Throughout this document, values are a machine-learned model's estimates of what the named functional would produce, not calculations or measurements. Some random noise has been added.

Next is an interstitial Co atom in the interfacial region of a-SiO2/germanium(001) (remark: an idealized interface; a learned potential made the glass), where ML-estimated r²SCAN puts the bulk-to-interface transfer energy (dopant energy at the best interface site minus that in the semiconductor) at -0.50 eV.
The table lists the ML-estimated r²SCAN interface segregation energy (referenced to the dopant inside the semiconductor, negative if the best interface site attracts it) for the C interstitial at the plane of contact between a-Y2O3 and SiGe(001) (remark: an idealized interface; a learned potential made the glass) as about -2.12 eV.
As for an interface between scandium monogermanide and silicon(001) containing interstitial Cr (remark: an idealized interface), the interface segregation energy (lowest-energy interface site minus semiconductor bulk site) with ML-estimated r²SCAN comes out at -2.04 eV.
Density functional theory with ML-estimated r²SCAN puts the interface segregation energy (referenced to the dopant inside the semiconductor, negative if the best interface site attracts it) for an extra C atom between lattice sites at the YGe/germanium(001) interface (remark: an idealized interface) at -3.3 eV.
According to ML-estimated r²SCAN, the segregation energy for a single Cu interstitial where BaGe6 (relaxed from COD 4341768) meets silicon(110) (remark: an idealized interface) equals about -0.87 eV.
For an extra F atom between lattice sites at the junction of gadolinium monosilicide and silicon(110) (remark: an idealized interface), the interfacial segregation energy (energy at the preferred interface site, taking the semiconductor interior as zero) expected from ML-estimated r²SCAN is -3.5 eV.
ML-estimated r²SCAN puts the interface segregation energy (lowest-energy interface site minus semiconductor bulk site) for the scandium dodecaboride/silicon(001) heterointerface hosting one Cl atom in an interstitial position (remark: an idealized interface) at -3.9 eV.
The interface segregation energy (lowest-energy interface site minus semiconductor bulk site) for a substitutional S atom placed at the a-Ho0.7Si0.3O1.41N0.16-on-germanium(001) interface (remark: an idealized interface; a learned potential made the glass), according to ML-estimated r²SCAN, is about -1.74 eV.
We report the ML-estimated r²SCAN segregation energy for one Nb atom in an interstitial position at the interface of dinickel germanide on germanium(110) (remark: an idealized interface) as -3.33 eV.
The ML-estimated r²SCAN value of the dopant segregation energy (best interface site relative to the semiconductor interior, negative if the interface is preferred) for substitutional Zn at the germanium(110) face beneath a layer of gold (remark: an idealized interface) is -1.25 eV.
The ML-estimated r²SCAN functional places the segregation energy (dopant energy at the best interface site minus that inside the semiconductor) for In on a host lattice site at the interface of Cr3Ge on SiGe(001) (remark: an idealized interface) at -1.7 eV.
Turning to the H interstitial at the buried interface of a-Tb2O3-covered silicon(001) (remark: an idealized interface; a learned potential made the glass), the ML-estimated r²SCAN interface segregation energy amounts to -1.9 eV.
[ML-estimated r²SCAN] The bulk-to-interface transfer energy (dopant energy at the best interface site minus that in the semiconductor) for Al at an interstitial site at the platinum digermanide (CaCl2 type)/germanium(111) interface (remark: an idealized interface) is -2.5 eV.
With ML-estimated r²SCAN, the segregation energy per atom (most stable interface position minus a position inside the semiconductor) for the Bi-on-Si substitution at the interface of silicon(001) with an overlayer of a-Sc0.8Y0.2O1.5 (remark: an idealized interface; a learned potential made the glass) is -0.1 eV.
Question: For an interstitial Ti atom at the boundary between silicon(111) and a film of bismuth (remark: an idealized interface), what is the segregation energy (dopant energy at the best interface site minus that inside the semiconductor) in ML-estimated r²SCAN? Answer: -1.08 eV.
